Surrogate-model predictions

- TiSi2(021) (Cmcm) grown on cubic LaPb3(110): ML-r²SCAN+rVV10 work of interfacial separation 1.68 J/m^2
- hexagonal Ti(10-11) grown on cubic ScPt3(111): ML-r²SCAN+rVV10 work of interfacial separation 4.88 J/m^2
- Fm-3m ScB12(111) on P-6m2 WN(0001): ML-r²SCAN+rVV10 work of interfacial separation 7.06 J/m^2
- tetragonal RuO2(100) grown on tetragonal CaO2(001): ML-r²SCAN+rVV10 (remark: this method failed a lab check: work of separation) work of interfacial separation 0.66 J/m^2
- cubic Cu(100) grown on monoclinic Pd7Se2(001): ML-r²SCAN+rVV10 work of interfacial separation 2.85 J/m^2
- R-3m HgIn(01-12) on R-3m BaTiF6(11-20): ML-r²SCAN+rVV10 (remark: this method failed a lab check: work of separation) work of interfacial separation 0.32 J/m^2
- P6422 TaSi2(0001) on Fm-3m Pb(100): ML-r²SCAN+rVV10 work of interfacial separation 1.61 J/m^2
- Zn(0001) in contact with HfSiO4(101) (zircon type): ML-r²SCAN+rVV10 (remark: this method failed a lab check: a work of adhesion's change between two substrates) work of separation (WoS) 0.88 J/m^2
- Ti(0001) on W-ended WC(0001) (tungsten carbide structure): ML-r²SCAN+rVV10 (remark: this method has passed no lab check, and failed one on pairs that react) work of separation (WoS) 5.27 J/m^2
- Cr(110) on MoC(10−10) (tungsten carbide structure): ML-r²SCAN+rVV10 (remark: this method has passed no lab check, and failed one on pairs that react) work of separation (WoS) 5.3 J/m^2
- Pm-3m LaSn3(100) on P4/mmm FePt(101): ML-r²SCAN+rVV10 work of interfacial separation 2.66 J/m^2
- cubic Ba3SnO(100) grown on cubic Cu3NbSe4(110): ML-r²SCAN+rVV10 (remark: this method failed a lab check: work of separation) work of interfacial separation 1.47 J/m^2
- cubic ScAuSn(110) grown on cubic ZrCoBi(110): ML-r²SCAN+rVV10 work of interfacial separation 3.4 J/m^2
- tetragonal Ta2Se(001) grown on cubic InSb(100): ML-r²SCAN+rVV10 (remark: this method failed a lab check: work of separation) work of interfacial separation 0.4 J/m^2
- P63mc BeO(10-10) on Pmc21 AlGaN2(110) [wurtzite (10-10)]: ML-r²SCAN+rVV10 work of interfacial separation 1.1 J/m^2
- P6/mmm LaZn5(0001) on C2/c SnNb2O6(100): ML-r²SCAN+rVV10 (remark: this method failed a lab check: work of separation) work of interfacial separation 1.27 J/m^2